# Machine-learning estimates for possibly hypothetical materials (not calculations)

When the BP(001)–NbRh interface is calculated with ML-r2SCAN with HSE06 band edges (remark: this method failed a lab check), the φBn is 1.20 eV.
When the CuZn16MgBa14O32(1-10) surface in P1 is calculated with ML-r²SCAN, the specific surface energy is 0.87 J/m².
We ran ML-r2SCAN+rVV10 on double-layer HgAsSe2F (remark: this method failed a lab check) and found that its work of adhesion is 0.345 J/m².
We ran ML-r2SCAN+rVV10 on non-crystalline B0.5Hf0.44Zr0.06Ox (remark: a learned potential made the glass) and found that its per-atom formation energy is -3.18 eV atom⁻¹.
When Fr12I2Br5Cl5 in P4/m is calculated with ML-r2SCAN+rVV10, the electron effective mass m* is 0.36 m_0.
When Rh10PtIr2Al4Sc2 in P4/mmm is calculated with ML-r²SCAN, the Drude plasma energy ħΩ_p is 3.51 eV.
We ran ML-r²SCAN on AlPd2 in Cmmm and found that its formation enthalpy is -0.79 eV atom⁻¹.
We ran ML-r2SCAN+U and HSE06 on LuPrO2I2 in P4mm and found that its ε(0) is 12.1.
We ran ML-r²SCAN on Ag2SnRhLa6 in P2_1/c and found that its Drude plasma energy ħΩ_p is 1.60 eV.
We ran ML-r²SCAN on Pu3Sc4N8 in I4/mmm and found that its bulk elastic modulus is 178 GPa.
We ran ML-r²SCAN on the Zn7NiCo4(10-12) surface in P6/mmm and found that its specific surface energy is 1.56 J/m².
We ran ML-r2SCAN with HSE06 band edges on F at the O position in thoreaulite (Ta2SnO6) (remark: further charges may be stable) and found that its charge-state transition level (1+/0) referenced to the VBM is 2.60 eV.
When the (110) surface of Ca5P2O2 in Ima2 is calculated with ML-r²SCAN, the specific surface energy is 0.84 J/m².
When the junction between In0.8125Ga0.1875As0.375P0.625 and In0.625Ga0.375As0.9375P0.0625 on InP(001) is calculated with ML-HSE06 + SOC (remark: this method failed a lab check), the conduction band offset of In0.625Ga0.375As0.9375P0.0625 with respect to In0.8125Ga0.1875As0.375P0.625 is -0.21 eV.
We ran ML-r2SCAN+rVV10 on bilayer Ag3TeO3(OH) (remark: this method failed a lab check) and found that its work of adhesion is 0.450 J/m².
When CsAgCF6 in Immm is calculated with ML-r²SCAN, the predicted bandgap energy is 3.50 eV.